ML-r2SCAN+rVV10 predicts that As-Te-Nb-Se glass (31 at.% Te, 23 at.% Nb and 8 at.% Se, balance As) (remark: a learned potential made the glass) has an average coordination number Z of 4.1.
ML-DFT (r2SCAN) gives Ni-B-Ga glass (8 at.% B and 3 at.% Ga, balance Ni) (remark: a learned potential made the glass) an average coordination number Z of 12.1.
ML-r2SCAN+rVV10 gives SiN₂₄ glass (ρ = 2.168 g/cm³) (remark: a learned potential made the glass; the potential biases the coordination) an average coordination number Z of 3.1.
ML-DFT (r2SCAN) predicts that amorphous Co27B35Fe24Nb14 (remark: a learned potential made the glass) has an average coordination number Z of 11.6.
ML-r2SCAN+rVV10 gives Se-Si-Al glass (33 at.% Si and 18 at.% Al, balance Se) (remark: a learned potential made the glass) an average coordination number Z of 3.3.
ML-r2SCAN+rVV10 predicts that Se-S-Sb-Te glass (28 at.% S, 24 at.% Sb and 16 at.% Te, balance Se) (remark: a learned potential made the glass) has an average coordination number Z of 2.4.
ML-DFT (r2SCAN) predicts that Ti-Fe glass (18 at.% Fe, balance Ti) (remark: a learned potential made the glass) has an average coordination number Z of 12.3.
ML-DFT (r2SCAN) gives Co-B-W glass (20 at.% B and 7 at.% W, balance Co) (remark: a learned potential made the glass) an average coordination number Z of 12.2.
ML-r2SCAN+rVV10 predicts that amorphous Si80N20 at 2.266 g/cm³ (remark: a learned potential made the glass; the potential biases the coordination) has an average coordination number Z of 3.7.
ML-r2SCAN+rVV10 predicts that amorphous As5S58Se37 (remark: a learned potential made the glass) has an average coordination number Z of 2.1.
ML-r2SCAN+rVV10 gives Ge-Te-Se-Si glass (25 at.% Te, 14 at.% Se and 13 at.% Si, balance Ge) (remark: a learned potential made the glass) an average coordination number Z of 3.2.
ML-DFT (r2SCAN) gives amorphous W52Al25B13Hf10 (remark: a learned potential made the glass) an average coordination number Z of 12.0.
ML-r2SCAN+rVV10 gives amorphous C50N25Si19H6 at 2.903 g/cm³ (remark: a learned potential made the glass; the potential biases the coordination) an average coordination number Z of 3.4.
ML-r2SCAN+rVV10 gives Ag-Ta-Se glass (21 at.% Ta and 13 at.% Se, balance Ag) (remark: a learned potential made the glass) an average coordination number Z of 9.8.
ML-DFT (r2SCAN) gives Ti-B glass (41 at.% B, balance Ti) (remark: a learned potential made the glass) an average coordination number Z of 11.3.
ML-r2SCAN+rVV10 gives S-Ga glass (39 at.% Ga, balance S) (remark: a learned potential made the glass) an average coordination number Z of 3.2.
ML-r2SCAN+rVV10 predicts that Ga-S-Al-Te glass (31 at.% S, 22 at.% Al and 15 at.% Te, balance Ga) (remark: a learned potential made the glass) has an average coordination number Z of 3.9.
ML-r2SCAN+rVV10 predicts that Si₀.₄₀₇C₀.₅₉₃:H glass (41 at.% H, ρ = 1.795 g/cm³) (remark: a learned potential made the glass; the potential biases the coordination) has an average coordination number Z of 3.9.
ML-r2SCAN+rVV10 gives Ge-Ga-Te-Sb glass (23 at.% Ga, 19 at.% Te and 18 at.% Sb, balance Ge) (remark: a learned potential made the glass) an average coordination number Z of 3.7.
ML-r2SCAN+rVV10 gives amorphous C94H6 at 2.406 g/cm³ (remark: a learned potential made the glass; the potential biases the coordination) an average coordination number Z of 3.2.
ML-r2SCAN+rVV10 gives amorphous Si82H18 at 2.296 g/cm³ (remark: a learned potential made the glass; the potential biases the coordination) an average coordination number Z of 4.0.
ML-DFT (r2SCAN) predicts that Cu-Zr glass (48 at.% Zr, balance Cu) (remark: a learned potential made the glass) has an average coordination number Z of 12.1.
ML-DFT (r2SCAN) predicts that Co-Fe-B glass (20 at.% Fe and 18 at.% B, balance Co) (remark: a learned potential made the glass) has an average coordination number Z of 12.3.
ML-r2SCAN+rVV10 gives S-Ga-Ge glass (35 at.% Ga and 15 at.% Ge, balance S) (remark: a learned potential made the glass) an average coordination number Z of 3.3.
ML-r2SCAN+rVV10 predicts that amorphous As31Au22Se47 (remark: a learned potential made the glass) has an average coordination number Z of 3.6.
ML-DFT (r2SCAN) gives Mn-Si glass (24 at.% Si, balance Mn) (remark: a learned potential made the glass) an average coordination number Z of 11.9.
ML-r2SCAN+rVV10 predicts that Te-Ga-Se glass (23 at.% Ga and 3 at.% Se, balance Te) (remark: a learned potential made the glass) has an average coordination number Z of 2.7.
ML-DFT (r2SCAN) gives Co-B-Ta glass (8 at.% B and 3 at.% Ta, balance Co) (remark: a learned potential made the glass) an average coordination number Z of 12.4.
ML-DFT (r2SCAN) gives Ni-B-Zn glass (24 at.% B and 6 at.% Zn, balance Ni) (remark: a learned potential made the glass) an average coordination number Z of 11.8.
ML-DFT (r2SCAN) predicts that Fe-As-Ta glass (16 at.% As and 12 at.% Ta, balance Fe) (remark: a learned potential made the glass) has an average coordination number Z of 12.2.
ML-DFT (r2SCAN) predicts that W-N-B glass (24 at.% N and 6 at.% B, balance W) (remark: a learned potential made the glass) has an average coordination number Z of 10.2.
ML-r2SCAN+rVV10 predicts that Te-Sb-As glass (21 at.% Sb and 9 at.% As, balance Te) (remark: a learned potential made the glass) has an average coordination number Z of 2.6.